None of the values below was calculated or measured; each is a machine-learned estimate of what the named method would yield. Some random noise has been added.

System: one Ag atom in an interstitial position at the Gd3Si5/Si(110) interface (remark: an idealized interface); functional: ML-estimated r²SCAN; best-site segregation energy (interface minus semiconductor interior): -2.43 eV.
Here the segregation energy per dopant atom for substitutional P at the interface of NiSi on Ge(001) (remark: an idealized interface) is given by ML-estimated r²SCAN as -1.59 eV.
In the ML-estimated r²SCAN description of Nb3Ge on Si(001) with one Sc atom in an interstitial position at the interface (remark: an idealized interface), the energy of segregation (dopant at the optimal interface site minus dopant in the semiconductor) is -2.8 eV.
For the Y/Si(001) heterointerface hosting interstitial Al (remark: an idealized interface), the segregation energy (negative when the best interface site is more stable than a site inside the semiconductor) expected from ML-estimated r²SCAN is about -2.0 eV.
The ML-estimated r²SCAN functional places the segregation energy per dopant atom for substitutional B on the Si site at the junction of Tl and Si(001) (remark: an idealized interface) at -0.49 eV.
Note that the ML-estimated r²SCAN best-site segregation energy for a single Zn interstitial at the buried interface of TiAl-covered Si(111) (remark: an idealized interface) is about -2.1 eV.
We consider an interface between NbGe2 and SiGe(110) containing Be occupying one Si site (remark: an idealized interface), for which the ML-estimated r²SCAN bulk-to-interface transfer energy (dopant energy at the best interface site minus that in the semiconductor) is about -0.73 eV.
The predicted energy of segregation (dopant at the optimal interface site minus dopant in the semiconductor) for a substitutional C atom at the Si(110) face beneath a layer of IrGa (remark: an idealized interface), using ML-estimated r²SCAN, is about -0.61 eV.
The ML-estimated r²SCAN prediction for the segregation energy (minimum dopant energy over interface sites minus its energy within the semiconductor) of W at an interstitial site at an interface site in the LaOs2 (relaxed from COD 1537874)/Si(111) stack (remark: an idealized interface) is -1.6 eV.
Going by ML-estimated r²SCAN, the best-site segregation energy (interface minus semiconductor interior) for the In_Si substitutional defect at the WGe2/Si(111) interface (remark: an idealized interface) should be -1.4 eV.
The entry for Y0.8Ta0.2O1.7 on SiGe3(001) with the Al_Si substitutional defect at the interface (remark: an idealized interface; a learned potential made the glass) records the ML-estimated r²SCAN dopant segregation energy (positive if the dopant prefers the semiconductor interior to every interface site) as 0.04 eV.
The table lists the ML-estimated r²SCAN interfacial dopant segregation energy for the Zn-on-Si substitution located at the Si(110)/Ni3B boundary (remark: an idealized interface) as about -1.67 eV.
The short answer is that the ML-estimated r²SCAN interfacial dopant segregation energy for Zn at an interstitial site at the buried interface of Ti5Ge3 (Mn5Si3 type)-covered SiGe(110) (remark: an idealized interface) is about -1.4 eV.
Evaluating the best-site segregation energy for an interstitial Fe atom at the plane of contact between SiO2 and SiGe3(001) (remark: an idealized interface; a learned potential made the glass) with ML-estimated r²SCAN gives about -1.08 eV.
If ML-estimated r²SCAN is used for In substituting for Si at the junction of RhGe (MnP type) and Si(001) (remark: an idealized interface), the resulting best-site segregation energy (interface minus semiconductor interior) is -1.71 eV.
We report the ML-estimated r²SCAN interface segregation energy for the W_i defect at the boundary between Ge(111) and a film of ScGe (remark: an idealized interface) as -2.0 eV.
